Machine-learning estimates, not calculations

formula  theory  remark  result
CdZnTe₂(100) [zincblende (110)] on an Ag₂O₃(010) substrate  ML-predicted r2SCAN+rVV10  -  work of separation (WoS) 1.96 J/m2
ThS₂(100) on a PbS(100) substrate  ML-predicted r2SCAN+rVV10  -  work of separation (WoS) 0.3 J/m2
AcOCl(001) on a CaO₂H₂(0001) substrate  ML-predicted r2SCAN+rVV10  -  work of separation (WoS) 0.17 J/m2
WN(0001) on a Pt₃Ge₂(100) substrate  ML-predicted r2SCAN+rVV10  -  work of separation (WoS) 4.34 J/m2
BaSnO₃(110) on a tetragonal GeO₂(110) substrate  ML-predicted r2SCAN+rVV10  -  work of separation (WoS) 1.04 J/m2
BaAg₂(011) on a ZnSe(110) substrate  ML-predicted r2SCAN+rVV10  this method failed a lab check: work of separation  work of separation (WoS) 0.88 J/m2
Sc(0001) on top of Si-terminated FeSi-type CoSi(111)  ML-predicted r2SCAN+rVV10  this method has passed no lab check, and failed one on pairs that react  interfacial cleavage energy 4.03 J/m2
YSF(0001) on an Ac₂O₃(0001) substrate  ML-predicted r2SCAN+rVV10  -  work of separation (WoS) 1.43 J/m2
PtTe₂(0001) on a Mo₃Ga(100) substrate  ML-predicted r2SCAN+rVV10  -  work of separation (WoS) 2.41 J/m2
Cmcm ZrSi(010) on Fm-3m Ni(100)  ML-predicted r2SCAN+rVV10  -  work of separation (WoS) 4.07 J/m2
cubic TaN(100) on a Mg(10-10) substrate  ML-predicted r2SCAN+rVV10  -  work of separation (WoS) 1.66 J/m2
TiSi₂(001) [Cmcm] on a TaAs₂(20-1) substrate  ML-predicted r2SCAN+rVV10  -  work of separation (WoS) 2.42 J/m2